A fitted model's guesses for known or invented materials:

formula	space group	method	predicted band gap including spin-orbit coupling [eV]
Sc3PtTe	P2	ML-r²SCAN+rVV10	0.00
Cs4Na2BiSb	P-6m2	ML-HSE06	0.34
ScAuSn2	P4/mmm	ML-r2SCAN	0.00
La10Ta3Al4VRh2	Pnma	ML-r2SCAN	0.00
Nb6Te4Se3O2	C2/m	ML-r²SCAN+rVV10	0.00
Ag2BeSnS4	I-4	ML-HSE06+D3	2.16
CsNaSiSeS2	C2/m	ML-HSE06	3.55
Cu2FeTa6S18	C2/m	ML-HSE06	0.09
Pt2CrCu	P6_3/mmc	ML-r2SCAN	0.00
Fr5LiH6	I-42m	ML-HSE06	2.98
AsTeS3	P21/c	ML-r²SCAN+rVV10	0.05
Ba2PdI2	P-3m1	ML-HSE06	1.63
MgTiPd2Bi2	I-42d	ML-r2SCAN	0.08
HfRhAs2Te2	Imm2	ML-r2SCAN	0.00
BaTeSi	Cc	ML-HSE06	1.18
HfAl4In	C2/m	ML-r2SCAN	0.00